Machine-learning estimates, not calculations

Within ML-estimated HSE06, K at an interstitial site paired with the Cr_i defect at nearest-neighbour distance in monoclinic HfO2 (P21/c) is found to have a binding energy of the complex formed via Cr_i(-2) + K_i(+1) → Cr_i–K_i(-1) of 0.89 eV. B on C's site next to Se on C's site in 3C-SiC (F-43m) was studied in ML-predicted HSE06, where its complex binding energy for total charge +1 equals 0.97 eV. Within ML-estimated HSE06, Sn occupying one Hf site next to one Ti atom in place of a host Hf atom in HfSiO4 (I41/amd) is found to have a binding energy with pair and constituents neutral of -0.02 eV. Within ML-estimated HSE06, the 1NN complex of interstitial Co with a single Li interstitial in diamond cubic Si (Fd-3m) is found to have a pair binding energy (Co_i(0) + Li_i(+1) + e⁻ → Co_i–Li_i(0)) of 0.27 eV. Within ML-HSE06, In on Al's site next to Zr on Al's site in wurtzite AlN (P63mc) is found to have a binding energy (positive if they attract) (In_Al(0) + Zr_Al(+1) → In_Al–Zr_Al(+1)) of -0.03 eV. Ag replacing a Hf atom paired with substitutional B on the Hf sublattice in HfZrO4 (Pc) (an ordered alloy) was studied in ML-predicted HSE06, where its binding energy (positive if they attract) (Ag_Hf(-1) + B_Hf(-1) → Ag_Hf–B_Hf(-2)) equals 0.99 eV. A complex of Be substituting for Si and Lu replacing a Ge atom in SiGe, ordered as zinc blende (the real alloy is random) was studied in ML-predicted HSE06, where its pair binding energy (Be_Si(-2) + Lu_Ge(+1) → Be_Si–Lu_Ge(-1)) equals 1.21 eV. The Ba_In-S_O complex in bixbyite In2O3 was studied in surrogate HSE06, where its charge-neutral pair binding energy equals 1.08 eV. The Mg_B-Nb_B pair in zinc-blende BAs was studied in ML-predicted HSE06, where its binding energy (positive if they attract) (Mg_B(-1) + Nb_B(0) → Mg_B–Nb_B(-1)) equals 0.12 eV. The Ti_Zr-Cu_i pair in baddeleyite (ZrO2) was studied in surrogate HSE06, where its complex binding energy, Ti_Zr(-1) + Cu_i(+1) → Ti_Zr–Cu_i(0) equals 0.74 eV. The In_Ga-Mo_Ga complex in wurtzite GaN was studied in surrogate HSE06, where its energy gain upon In_Ga(0) + Mo_Ga(0) → In_Ga–Mo_Ga(0) equals 0.05 eV. Within surrogate HSE06, a nearest-neighbor pair of interstitial Fe and I on the P site in zinc-blende InP (F-43m) is found to have a complex binding energy for total charge 0 of 0.2 eV. Within ML-predicted HSE06, the Ga_Al-S_O complex in α-Al2O3 (R-3c) is found to have a binding energy for E_F pinned at the conduction band's bottom of 0.79 eV. A complex of Sr in place of one In atom and a F interstitial in InGaZnO4 (P2/m) (an ordered alloy) was studied in estimated HSE06, where its binding energy (positive if they attract) (Sr_In(0) + F_i(+1) → Sr_In–F_i(+1)) equals 1.03 eV. Within ML-estimated HSE06, a nearest-neighbor pair of substitutional Sn on the B sublattice and a P atom occupying a B site in h-BN (P63/mmc) is found to have a stabilization energy of the pair in P_B(-1) + Sn_B(-1) → P_B–Sn_B(-2) of 0.69 eV. Within ML-estimated HSE06, one Ga atom in place of a host Ge atom adjacent to a single Sb atom replacing Ge in germanium is found to have a binding energy (positive if they attract) (Ga_Ge(-1) + Sb_Ge(+1) → Ga_Ge–Sb_Ge(0)) of 0.44 eV.